crystal	space group	method	estimated band gap [eV]
AlZnCrRh₅	I4/mmm	ML-r²SCAN	0.00
Na₂PuS₃	C2/m	ML-r2SCAN+rVV10	0.59
LiNbO₃	Pnma	ML-r2SCANh	3.83
YPdAs₂	I4/mmm	ML-r²SCAN	0.00
CsLi5Zn3Se3S3	P31m	ML-r²SCAN	2.41
CoGa₂IrO₈	Cmmm	ML-r²SCAN	0.00
V₃Ge₂	P4/mbm	ML-GGA-PBEsol	0.00
MgMnZn₆	Pmm2	ML-r²SCAN	0.00